A fitted model's guesses for materials that may not exist.

Nb1 O4 Ti1 in No. 109 was studied in ML-r2SCAN+U, where its mean linear thermal expansion at 300 K equals 4 ppm/K.
As1 Se4 Zr3 in No. 121 was studied in ML-r²SCAN, where its mean linear thermal expansion at 300 K equals 11 ppm/K.
Er1 Rh3 Zn2 in No. 164 was studied in ML-r2SCAN, quasi-harmonic to first order, where its mean linear thermal expansion at 300 K by r2SCAN equals 11 10⁻⁶/K.
Within ML-r2SCAN+rVV10, quasi-harmonic to first order, Ca2ZnSiTe4 in I-42m is found to have a mean linear thermal expansion at 300 K by r2SCAN of 18 10⁻⁶/K.
Within ML-r2SCAN, quasi-harmonic to first order, O6 Sn2 Zr1 in No. 31 is found to have a mean linear thermal expansion at 300 K by r2SCAN of 3 10⁻⁶/K.
Within ML-r2SCAN, quasi-harmonic to first order, Ni2Ir2PdPtAu12 in P21/m is found to have a mean linear thermal expansion at 300 K by r2SCAN of 14 10⁻⁶/K.
Within ML-r2SCAN, quasi-harmonic to first order, As2 Ti3 Zr3 in No. 147 is found to have a mean linear thermal expansion at 300 K by r2SCAN of 9 10⁻⁶/K.
Within ML-r²SCAN, Bi2 O9 Sr4 in No. 165 is found to have a mean linear thermal expansion at 300 K of 8 ppm/K.
Within ML-r2SCAN, quasi-harmonic to first order, Al7 Mo21 Rh3 Tc3 in No. 10 is found to have a mean linear thermal expansion at 300 K by r2SCAN of 6 10⁻⁶/K.
Within ML-r²SCAN, Bi2 O9 Zr3 in No. 176 is found to have a mean linear thermal expansion at 300 K of 4 ppm/K.
Within ML-r2SCAN, quasi-harmonic to first order, Ca3 Gd1 in No. 166 is found to have a mean linear thermal expansion at 300 K by r2SCAN of 17 10⁻⁶/K.
Ir2 Ta1 in No. 65 was studied in ML-r2SCAN, quasi-harmonic to first order, where its mean linear thermal expansion at 300 K by r2SCAN equals 6 10⁻⁶/K.
Within ML-r²SCAN, Ca13 Ge2 Rh2 Zn1 in No. 157 is found to have a mean linear thermal expansion at 300 K of 16 ppm/K.
ZrSrAs2 in Pnma was studied in ML-r2SCAN, quasi-harmonic to first order, where its mean linear thermal expansion at 300 K by r2SCAN equals 11 10⁻⁶/K.
Within ML-r2SCAN+rVV10, Al1 As1 Se2 Zn2 in No. 155 is found to have a mean linear thermal expansion at 300 K of 7 ppm/K.
As8 La2 Rb2 Si3 in No. 72 was studied in ML-r2SCAN+rVV10, where its mean linear thermal expansion at 300 K equals 15 ppm/K.
Ca2 S3 Zn1 in No. 9 was studied in ML-r2SCAN+rVV10, quasi-harmonic to first order, where its mean linear thermal expansion at 300 K by r2SCAN equals 7 10⁻⁶/K.
Ga2 Mg1 Ni3 in No. 107 was studied in ML-r²SCAN, where its mean linear thermal expansion at 300 K equals 15 ppm/K.
Within ML-r2SCAN, quasi-harmonic to first order, Bi1 La1 O8 V2 in No. 119 is found to have a mean linear thermal expansion at 300 K by r2SCAN of 4 10⁻⁶/K.
Within ML-r2SCAN, quasi-harmonic to first order, TiVMoPt in F-43m is found to have a mean linear thermal expansion at 300 K by r2SCAN of 7 10⁻⁶/K.
GeS2 (germanium disulfide) in No. 62 was studied in ML-r²SCAN, where its mean linear thermal expansion at 300 K equals 15 ppm/K.
Ca1 O5 Ru2 in No. 71 was studied in ML-r2SCAN+rVV10, quasi-harmonic to first order, where its mean linear thermal expansion at 300 K by r2SCAN equals 7 10⁻⁶/K.
Mg1 N5 Ti4 in No. 71 was studied in ML-r2SCAN+rVV10, quasi-harmonic to first order, where its mean linear thermal expansion at 300 K by r2SCAN equals 8 10⁻⁶/K.
Nb4 Rh4 Si7 in No. 139 was studied in ML-r2SCAN, quasi-harmonic to first order, where its mean linear thermal expansion at 300 K by r2SCAN equals 8 10⁻⁶/K.